Approximate values from a learned model for real and hypothetical materials (not calculations):

Crystal; Symmetry; System; Method; Remark; Result
LiBS2; I-42d; sulfur-site vacancy (V_S); ML-HSE06 hybrid DFT; further charges may be stable; transition level above valence band (0/-1) 2.98 eV
Au6Pd8Ag4Ni3Ti3; R3; -; ML-r2SCAN meta-GGA; -; shear modulus 46.4 GPa